Predictions of a model fitted to DFT for real and hypothetical materials (not calculations):

| compound | space group | system | theory | remark | result |
|---|---|---|---|---|---|
| RaV2PaO8 | P-1 | - | ML-r2SCAN+U | - | m_h 9.7 m0 |
| ordered Hf0.5Ti0.5N | No. 123 | - | ML-DFT-r2SCAN | - | ρ(300 K) 21.5 μΩ-cm |
| interface between CrB and Ge (111) | - | - | ML-DFT-r2SCAN | - | interface energy 1.95 J/m^2 |
| Mg5Au2Pd2 | No. 2 | - | ML-DFT-r2SCAN | - | plasma frequency ω_p 5.90 eV |
| V2Ir3 | Cmcm | (101) surface | ML-DFT-r2SCAN | - | surface energy σ 2.65 J/m^2 |
| amorphous Pr2Zr2O7/Si3Ge insulator-semiconductor interface | - | - | ML-r2SCAN with hybrid band edges | a learned potential made the glass; this method failed a lab check; 4f levels left out | electron injection barrier 1.88 eV |
| K3InCl6 | No. 14 | - | ML-r2SCAN+rVV10 | - | m_h 13.6 m0 |
| SrLaYO4 | No. 29 | point defect N_O | ML-DD-RSH-CAM | further charges may be stable | (0/-) charge transition level above the VBM 3.16 eV |
| interface between Ru2B3 and Ga2AsSb (110) | - | - | ML-DFT-r2SCAN | - | interface energy 1.05 J/m^2 |
| BaMg6Au4 | No. 187 | - | ML-DFT-r2SCAN | - | ΔH_f -0.57 eV atom⁻¹ |
| La7Ru2W2 | No. 44 | - | ML-DFT-r2SCAN | - | plasma frequency ω_p 1.86 eV |
| Nb6Cu7 | No. 166 | - | ML-DFT-r2SCAN | - | ρ(300 K) 59 μΩ-cm |
| K3Na3Ba2Ca4Ir18Ge18 | No. 35 | - | ML-DFT-r2SCAN | - | modulus of rigidity (G) 34.0 GPa |
| Ag (100)/1L-ZrNCl | - | - | ML-r2SCAN+rVV10 with HSE06 band edges | this method failed a lab check | Schottky barrier height for electrons 0.11 eV |
| Mg3Pt3Au2In (11-20) | No. 189 | - | ML-DFT-r2SCAN | - | surface energy σ 1.15 J/m^2 |
| Rh (100)/1L-GaTe | - | - | ML-r2SCAN+rVV10 | - | work per unit area to rigidly separate the interface 1.64 J/m^2 |